At the ML model of a learned potential level, amorphous Si60Al22Sr18 oxynitride with 10% N shows a dens. of 2.9 g/cm^3.
According to an ML model of a learned potential, amorphous Si54Al46 oxynitride with 32% N has a dens. of 2.8 g/cm^3.